Machine-learning estimates for materials that may not exist (not simulated directly).

ML-r2SCAN run on tetragonal Cr3Os7Ga6 [P4/mmm, tetragonal] finished: maximum on-site magnetic moment = 2.48 μB
ML-r2SCAN+U+rVV10 run on orthorhombic Sr3Mn2CoHgO9 [Pnma, orthorhombic] finished: maximum on-site magnetic moment = 2.73 μB
ML-r2SCAN run on orthorhombic BaZr3BiIrPt9 [Cmmm, orthorhombic] finished: maximum on-site magnetic moment = 0.204 μB
ML-r2SCAN run on TiVCu4Zn2 [Fmmm] finished: maximum on-site magnetic moment = 1.58 μB
ML-r2SCAN+U run on tetragonal MnSn2BrClO2 [P4mm, tetragonal] finished: maximum on-site magnetic moment = 4.2 μB
ML-r2SCAN run on Ta2MnCo5Cu10 [C2/m] finished: maximum on-site magnetic moment = 3.66 μB
ML-r2SCAN+rVV10 run on rhombohedral Mn3Fe2Ni3Ge4 [R3m, rhombohedral] finished: maximum on-site magnetic moment = 3.59 μB
ML-r2SCAN run on Cr2W8P11 [Cmmm] finished: maximum on-site magnetic moment = 2.57 μB
ML-r2SCAN run on triclinic ZrTi7SnRu3 [P-1, triclinic] finished: maximum on-site magnetic moment = 0.48 μB
ML-r2SCAN run on rhombohedral CaNiSn2O6 [R3, rhombohedral] finished: maximum on-site magnetic moment = 1.68 μB
ML-r2SCAN run on orthorhombic Co7Fe5 [Pmm2, orthorhombic] finished: maximum on-site magnetic moment = 2.98 μB
ML-r2SCAN run on orthorhombic Ta2CuGe [Pmmn, orthorhombic] finished: maximum on-site magnetic moment = 0.201 μB
ML-r2SCAN+U run on Gd2Mo4O15 [P-1] finished: maximum on-site magnetic moment = 6.9 μB
ML-r2SCAN run on tetragonal Ta2NiAu [P4mm, tetragonal] finished: maximum on-site magnetic moment = 0.46 μB
ML-r2SCAN run on tetragonal Sc7Ir6Ge8 [I4/mmm, tetragonal] finished: maximum on-site magnetic moment = 0.142 μB
ML-r2SCAN run on TiCo2Ga [Pmma] finished: maximum on-site magnetic moment = 1.42 μB
ML-r2SCAN run on hexagonal BaSrTeRuO6 [P63mc, hexagonal] finished: maximum on-site magnetic moment = 1.10 μB
ML-r2SCAN+U run on rhombohedral NiZrO3 [R-3c, rhombohedral] finished: maximum on-site magnetic moment = 1.66 μB
ML-r2SCAN+rVV10 run on cubic Mn8Ga7CuAs8O48 [P-43m, cubic] finished: maximum on-site magnetic moment = 3.08 μB
ML-r2SCAN run on Ti4CuPd7PtAu [P3121] finished: maximum on-site magnetic moment = 0.303 μB
ML-r2SCAN+rVV10 run on orthorhombic Cu5Se3 [Cmc21, orthorhombic] finished: maximum on-site magnetic moment = 0.168 μB
ML-r2SCAN run on orthorhombic Sc2Mg4Mo [Fdd2, orthorhombic] finished: maximum on-site magnetic moment = 0.77 μB
ML-r2SCAN+rVV10 run on tetragonal Mn2NbSe4 [I4/mmm, tetragonal] finished: maximum on-site magnetic moment = 4.1 μB
ML-r2SCAN+U run on orthorhombic Sc2NiAg2SnO9 [C2221, orthorhombic] finished: maximum on-site magnetic moment = 1.39 μB